In5Pt6Sc4Sr15 in P2_1/m by ML-r²SCAN => plasma frequency 1.33 eV
NbRuTi2 in P4/mmm by ML-r²SCAN => plasma frequency 5.53 eV
FePPt5 in P4/mmm by ML-r²SCAN => plasma frequency 2.70 eV
Al2Cu2Y in I4/mmm by ML-r²SCAN => plasma frequency 6.24 eV
Ag5Bi2O6 in P-31m by ML-r²SCAN => plasma frequency 1.73 eV
AuGeZr in P-6m2 by ML-r2SCAN, from the Fermi surface => average plasma frequency ω_p 3.04 eV
Ca3Hg18Mg7NbRh2 in P2 by ML-r²SCAN => plasma frequency 3.07 eV
NbNi3S4Se8W2 in R3m by ML-r2SCAN+rVV10 => plasma frequency 1.09 eV
CuGePdSi in Imm2 by ML-r²SCAN => plasma frequency 5.97 eV
As3Be8Fe6N in P4/nmm by ML-r2SCAN+rVV10 => plasma frequency 2.29 eV
InLaMgSr in P-42_1m by ML-r²SCAN => plasma frequency 2.56 eV
Zr8CoV2 in C2/m by ML-r²SCAN => plasma frequency 1.99 eV
BaMg2In6 in P6/mmm by ML-r²SCAN => plasma frequency 5.80 eV
Co13Fe4Hf6Rh9 in Amm2 by ML-r²SCAN => plasma frequency 2.79 eV
Cu8Nb3Rh3Sc12 in P1 by ML-r²SCAN => plasma frequency 2.24 eV
Ag4CaGa in F-43m by ML-r²SCAN => plasma frequency 5.01 eV
CaLa3Mg5Zn5 in R3m by ML-r2SCAN, from the Fermi surface => average plasma frequency ω_p 2.76 eV
Ca8Ga4InPd3 in P-1 by ML-r²SCAN => plasma frequency 2.53 eV
AuBBaIr in P4_2/n by ML-r²SCAN => plasma frequency 3.21 eV
YIn2Sn in P21/m by ML-r²SCAN => plasma frequency 4.82 eV
Ni3PZr in P2_13 by ML-r2SCAN+rVV10 => plasma frequency 1.95 eV
CrScTa5 in Pbcn by ML-r²SCAN => plasma frequency 3.18 eV
La3Ag2Rh2 in Immm by ML-r²SCAN => plasma frequency 3.13 eV
Pd17Sb4Se4 in P6_3/mmc by ML-r²SCAN => plasma frequency 2.80 eV